* Al$_{0.6}$Ge$_{0.4}$S$_{1.7}$/InGaAs$_{2}$ interface: ML-r2SCAN with hybrid band edges (remark: a learned potential made the glass; this method failed a lab check) electron barrier from the semiconductor into the insulator 2.26 eV
* amorphous Sr0.7Ge0.3O1.3 on monolayer MoS2: ML-r2SCAN with hybrid band edges (remark: a learned potential made the glass; this method failed a lab check) electron barrier from the semiconductor into the insulator 3.12 eV
* PrGaO$_{3}$/GaN interface: ML-r2SCAN with hybrid band edges (remark: a learned potential made the glass; this method failed a lab check; 4f levels left out) electron barrier from the semiconductor into the insulator 1.14 eV
* amorphous Ta0.6Hf0.4O1.67N0.42 on monolayer WS2: ML-r2SCAN with hybrid band edges (remark: a learned potential made the glass; this method failed a lab check) electron barrier from the semiconductor into the insulator 0.71 eV